Machine-learning estimates, not calculations

## film of MoSi<sub>2</sub>(110) on Ru(0001)
ML-r2SCAN+rVV10 results
work of separation: 5.29 J/m²

## film of LaZn(100) on ZnFe<sub>2</sub>O<sub>4</sub>(100)
ML-r2SCAN+rVV10 results
remark: this method failed a lab check: work of separation
work of separation: 3.78 J/m²

## film of NbGa<sub>3</sub>(101) on In(001)
ML-r2SCAN+rVV10 results
work of separation: 1.97 J/m²

## film of Cu(100) on Pd<sub>3</sub>S(001)
ML-r2SCAN+rVV10 results
work of separation: 2.98 J/m²

## Cu(111) in contact with C49-type TiSi<sub>2</sub>(111)
ML-r2SCAN+rVV10 results
remark: this method has passed no lab check, and failed one on pairs that react
work of separation: 2.9 J/m²

## film of ScTaO<sub>4</sub>(010) on MgPdF<sub>6</sub>(01-12)
ML-r2SCAN+rVV10 results
work of separation: 1.04 J/m²

## film of YP(100) on PtS(112)
ML-r2SCAN+rVV10 results
remark: this method failed a lab check: work of separation
work of separation: 1.7 J/m²

## film of Gd<sub>2</sub>BiO<sub>2</sub>(001) on NiSb(10-10)
ML-r2SCAN+rVV10 results
work of separation: 2.22 J/m²

## film of Co<sub>2</sub>MnSi(110) on HfSi(001)
ML-r2SCAN+rVV10 results
work of separation: 3.13 J/m²

## film of CoSi<sub>2</sub>(111) on TiIr<sub>3</sub>(100)
ML-r2SCAN+rVV10 results
work of separation: 4.68 J/m²

## film of Ti<sub>2</sub>O<sub>3</sub>(0001) on TaN(10-10) (P-62m)
ML-r2SCAN+rVV10 results
work of separation: 3.46 J/m²

## C2/m Ta2Te3(20-1) on Fm-3m Rb2PtCl6(100)
ML-r2SCAN+rVV10 results
remark: this method failed a lab check: work of separation
work of separation: 0.18 J/m²